These calculated values have been blurred a little, so none is exact

crystal & symmetry & system & functional & remark & result \\
\hline
zinc-blende InP & - & first-neighbour pair formed by one S atom in place of a host P atom and the Be_In substitutional defect & approximate HSE06 & - & binding energy in the neutral charge state 1.22 eV \\
fluorite CaF2 & - & nearest-neighbor pair of the Ca vacancy and Na in place of one Ca atom & approximate HSE06 & the host may rearrange around Na_Ca–v_Ca(0); the host may rearrange around v_Ca(0) & binding energy (positive if they attract) (Na_Ca(0) + v_Ca(0) → Na_Ca–v_Ca(0)) 1.45 eV \\
cubic Y2O3 & Ia-3 & silicon atom occupying an yttrium site next to a hydrogen atom at an interstitial site & approximate HSE06 & - & charge-conserving binding energy for Si_Y(+1) + H_i(+1) → Si_Y–H_i(+2) 0.38 eV \\
monoclinic ZrO2 & - & Ge on Zr's site next to interstitial O & approximate HSE06 & - & binding energy of the complex formed via Ge_Zr(0) + O_i(+1) → Ge_Zr–O_i(+1) 0.95 eV \\
rhombohedral LaAlO3 & R-3c & empty O lattice site paired with Sr at a site normally held by La at nearest-neighbour distance & approximate HSE06 & - & equilibrium binding energy at mid-gap 0.59 eV \\
wurtzite AlN & P63mc & Ca_Al-O_N pair & approximate HSE06 & - & energy released by the reaction Ca_Al(0) + O_N(+1) → Ca_Al–O_N(+1) 1.23 eV \\
rutile GeO2 & - & complex of aluminum substituting for germanium and a V_O vacancy & approximate HSE06 & - & complex binding energy for total charge -1 -0.3 eV \\
4H-SiC & - & beryllium at a silicon site paired with a hydrogen atom at an interstitial site & approximate HSE06 & - & binding energy associated with Be_Si(-2) + H_i(+1) → Be_Si–H_i(-1) 2.9 eV \\
bulk 2H-WS2 & - & interstitial H atom as a nearest neighbour of substitutional Ta on the W site & approximate HSE06 & - & binding energy evaluated at the conduction band's bottom 0.27 eV \\
wurtzite ZnO & - & N on the O sublattice with Mg occupying one Zn site as its nearest neighbour & approximate HSE06 & - & charge-neutral pair binding energy -0.47 eV \\
beta-Ga2O3 & - & Zn substituting for Ga directly beside one Li atom in an interstitial position & approximate HSE06 & - & charge-conserving binding energy for Zn_Ga(0) + Li_i(+1) → Zn_Ga–Li_i(+1) 0.52 eV \\
SiGe, ordered as zinc blende (the real alloy is random) & - & nearest-neighbor pair of a gallium atom occupying a silicon site and carbon at a silicon site & approximate HSE06 & C_Si–Ga_Si(-1) can rearrange into a lower defect; C_Si(0) can rearrange into a lower defect & binding energy with the Fermi level at the conduction band's bottom 0.12 eV \\
monoclinic HfO2 & - & first-neighbour pair formed by one N atom in place of a host O atom and Ti on the Hf sublattice & approximate HSE06 & - & complex binding energy for total charge -3 -0.86 eV \\
Si-I & - & Se on Si's site next to interstitial Ni & approximate HSE06 & - & binding energy (positive if they attract) (Se_Si(+1) + Ni_i(0) → Se_Si–Ni_i(+1)) -0.17 eV \\
sphalerite (ZnS) & - & Al on Zn's site next to a vacancy of S & approximate HSE06 & - & binding energy (positive if they attract) (between neutral defects) 0.18 eV \\
hexagonal La2O3 & P-3m1 & Y_La-O_i pair & approximate HSE06 & - & binding energy of the -2 complex 0.12 eV \\
diamond-cubic Ge & Fd-3m & P_Ge-P_Ge complex & approximate HSE06 & - & energy lowering upon pairing, P_Ge(+1) + P_Ge(+1) → P_Ge–P_Ge(+2) -0.42 eV \\
Hf0.5Zr0.5O2 in hafnia's polar orthorhombic form, with Hf and Zr in alternate (001) planes & - & nearest-neighbour configuration of N on the O sublattice and substitutional Ti on the Hf site & approximate HSE06 & - & binding energy (positive if they attract) (N_O(-1) + Ti_Hf(-2) → N_O–Ti_Hf(-3)) -0.47 eV \\
β-Si3N4 & - & oxygen atom occupying a nitrogen site beside a Hf_Si substitution & approximate HSE06 & - & pair binding energy (Hf_Si(0) + O_N(+1) → Hf_Si–O_N(+1)) 0.94 eV \\
wurtzite GaN & - & In_Ga substitutional defect paired with the B_Ga substitutional defect at nearest-neighbour distance & approximate HSE06 & - & energy released by the reaction B_Ga(0) + In_Ga(0) → B_Ga–In_Ga(0) 0.44 eV \\
quartz (SiO2) & P3221 & nearest-neighbour configuration of an empty O lattice site and one C atom in place of a host O atom & approximate HSE06 & the host may rearrange around C_O–v_O(+4); C_O–v_O(+4) may not be converged & binding energy with the Fermi level at the valence band's top -2.31 eV \\
sinoite (Si2N2O) & - & C on N's site next to a vacancy of N & approximate HSE06 & C_N–v_N(+1) can rearrange into a lower defect; C_N–v_N can rearrange into a lower defect; v_N can rearrange into a lower defect & fixed-charge binding energy for C_N(0) + v_N(+1) → C_N–v_N(+1) 0.37 eV \\
cubic Sc2O3 & Ia-3 & complex of F at an O site and a V_Sc vacancy & approximate HSE06 & - & pair binding energy (F_O(+1) + v_Sc(-3) → F_O–v_Sc(-2)) 1.57 eV \\
α-Al2O3 & R-3c & Ge_Al-Zn_Al pair & approximate HSE06 & - & energy released by the reaction Ge_Al(-1) + Zn_Al(-1) → Ge_Al–Zn_Al(-2) -0.66 eV \\
cubic GaP & - & nearest-neighbor pair of Si replacing a Ga atom and a Si atom occupying a Ga site & approximate HSE06 & - & binding energy evaluated at mid-gap 0.12 eV \\
cubic BAs & F-43m & complex of a Be_B substitution and a Si_As substitution & approximate HSE06 & - & binding energy of the -2 complex -1.33 eV \\
bixbyite In2O3 & - & N on the O site paired with Si on the In site & approximate HSE06 & the host may rearrange around N_O–Si_In(+2) & binding energy (positive if they attract) (N_O(+1) + Si_In(+1) → N_O–Si_In(+2)) 1.17 eV \\
zinc-blende ZnSe & F-43m & Cl on Se's site next to a vacancy of Se & approximate HSE06 & the host may rearrange around Cl_Se–v_Se(+1) & fixed-charge binding energy (q = +1) 0.46 eV \\
bulk hexagonal BN & - & Mg on B's site next to a vacancy of N & approximate HSE06 & - & binding energy (positive if they attract) (Fermi level at the valence band's top) 2.64 eV \\
hafnon, HfSiO4 & - & vacancy left by a missing Si atom next to a single P atom replacing Si & approximate HSE06 & P_Si–v_Si can rearrange into a lower defect; v_Si can rearrange into a lower defect & complex binding energy for total charge 0 0.31 eV \\
InGaZnO4 & P2/m & one F atom in an interstitial position in the first coordination shell of Li occupying one Zn site, an ordered alloy & approximate HSE06 & Li_Zn–F_i can rearrange into a lower defect; F_i can rearrange into a lower defect & fixed-charge binding energy (q = -1) 0.2 eV \\
cubic diamond (C) & - & As on C's site next to O on C's site & approximate HSE06 & As_C–O_C(0) has rearranged away from the named sites & binding energy at E_F = mid-gap 2.09 eV \\